Surrogate-model predictions

Pm-3m NdCd(100) on Cmce P(010) by ML-r²SCAN+rVV10 (remark: this method failed a lab check: work of separation) => work of separation 2.22 J/m²
Pm-3m Ti3AlC(100) on F-43m CdTe(100) by ML-r²SCAN+rVV10 (remark: this method failed a lab check: work of separation) => work of separation 1.9 J/m²